Properties predicted by machine learning for real and hypothetical materials (not calculations)

formula & symmetry & theory & CBM effective mass [m0] \\
\hline
K2Mg2SiBi3P & C2/m & ML-r2SCAN+rVV10 & 0.3 \\
Mg$_3$WN$_4$ & Pmn2$_1$ & ML-r2SCAN, without spin-orbit coupling, over all directions & 3 \\
Zn$_3$Cr$_3$In$_3$Ga$_2$S$_{15}$ & P6$_3$/m & ML-r²SCAN & 3 \\
MgCrO4 & C2/m & ML-r²SCAN & 6 \\
Ba$_2$SrCaF$_8$ & Amm2 & ML-r²SCAN & 0.6 \\
K$_{21}$Np$_7$Fe$_5$O$_{36}$ & Cmmm & ML-r²SCAN & 13 \\
PbBaWO$_6$ & P-31c & ML-r²SCAN & 0.8 \\
Li$_3$H$_{16}$C$_{12}$Br$_3$N$_4$ & P3m1 & ML-r2SCAN+rVV10 & 3 \\
Cs$_3$CdCl$_5$ & I4/mcm & ML-r2SCAN+rVV10 & 0.6 \\
CaMn2V3Se2O14 & P-3m1 & ML-r2SCAN+U & 4 \\
GeCdTeS & R3m & ML-r2SCAN+rVV10 & 0.3 \\
Mg$_2$ZrMnO$_6$ & R-3 & ML-r2SCAN+U & 1.9 \\
K2PrEuF8 & C222 & ML-r²SCAN & 43 \\
BeMn(SeO$_4$)$_2$ & C2/m & ML-r2SCAN+U & 0.6 \\
Ca4Be2AgH4F9 & I-42m & ML-r²SCAN & 0.8 \\
Rb$_2$Mg$_3$SnP$_4$ & C222 & ML-r2SCAN+rVV10 & 0.4 \\